ML-r2SCAN predicts that LaAc(BO₃)₂ (space group No. 148) has an ion-clamped dielectric constant of 3.34.
ML-r2SCAN+U and HSE06 predicts that Ba2SrCo6F24 (space group C2/c) has an ion-clamped dielectric constant of 2.53.
ML-r2SCAN predicts that InGaTeSe (space group No. 1) has a r2SCAN electronic dielectric constant of 8.9.
ML-r2SCAN gives the cadmium tantalum fluoride CdTaF₆ (space group No. 148) an ion-clamped dielectric constant of 2.35.
ML-r2SCAN gives Zn₈TeSe₂S₅ (space group No. 111) a r2SCAN electronic dielectric constant of 6.00.
ML-r2SCAN predicts that K₃Ba₂SrSc₃Po₃O₁₈ (space group No. 9) has a r2SCAN electronic dielectric constant of 4.67.
ML-r2SCAN and HSE06 predicts that NaBeB3O6 (space group C2221) has an ion-clamped dielectric constant of 2.28.
ML-r2SCAN predicts that Cd₂Se(SeH)₂ (space group No. 164) has a r2SCAN electronic dielectric constant of 6.30.
ML-r2SCAN0 gives the lanthanum aluminum tungsten oxide La₂Al₂W₃O₁₆ (space group No. 157) an ion-clamped dielectric constant of 3.07.
ML-r2SCAN gives Ba₃Y₃Cu₂AgSe₉ (space group No. 62) a r2SCAN electronic dielectric constant of 6.92.
ML-HSE06 gives Sr3Te2S (space group P-3m1) an ion-clamped dielectric constant of 5.00.
ML-r2SCAN gives the potassium silver oxide K₇Ag₃O₈ (space group No. 1) an ion-clamped dielectric constant of 3.66.
ML-HSE06 predicts that Ga₄PAs₃ (space group No. 215) has an ion-clamped dielectric constant of 10.3.
ML-HSE06 predicts that the potassium bismuth indium sulfide K₃Bi₂InS₆ (space group No. 25) has an ion-clamped dielectric constant of 6.25.
ML-HSE06 gives KMg₂(BO₃)Br₂ (space group No. 155) an ion-clamped dielectric constant of 2.38.
ML-HSE06 gives the lithium barium lanthanum oxide Li₃Ba₃La₅O₁₂ (space group No. 6) an ion-clamped dielectric constant of 3.89.
ML-r2SCAN predicts that the rubidium potassium thallium fluoride Rb₂KTlF₆ (space group No. 2) has an ion-clamped dielectric constant of 2.13.
ML-r2SCANh gives BaLi4Mg2Hg2As10 (space group P212121) an ion-clamped dielectric constant of 9.9.
ML-r2SCAN and r2SCAN+rVV10 predicts that Cd₃Zn₂SSe₄ (space group No. 44) has an ion-clamped dielectric constant of 6.31.
ML-r2SCAN+U and HSE06 predicts that the palladium nickel oxide PdNi₃O₄ (space group No. 65) has an ion-clamped dielectric constant of 6.01.
ML-r2SCAN gives Ba₃TlGaSe₂O₁₃ (space group No. 2) an ion-clamped dielectric constant of 3.51.
ML-HSE06 gives lithium aluminum disulfide (LiAlS₂) (space group No. 33) an ion-clamped dielectric constant of 3.94.
ML-r2SCAN gives BaHf₂SiGeO₉ (space group No. 82) a r2SCAN electronic dielectric constant of 3.78.
ML-HSE06 predicts that Ra₄Sc₄Ta₂Mo₃O₂₄ (space group No. 11) has an ion-clamped dielectric constant of 4.34.